crystal  symmetry  system  theory  result
tetragonal NiRhIr2P2 (nickel rhodium iridium phosphide)  P-4m2  -  ML-r²SCAN  universal elastic anisotropy (A_U) 1.06
monoclinic Hf-Ga-Mg compound HfGa2Mg6  C2/m  -  ML-r²SCAN  minimum principal-axis bare plasma energy ħω_p,min 3.92 eV
trigonal BaIrO6Sb  P312  at 300 K  ML-r2SCAN+U  phonon thermal diffusivity 2.46 mm²/s
hexagonal Ba5ClO12Rh3  P63  -  ML-r2SCAN+U  width of the largest phonon bandgap 114 cm⁻¹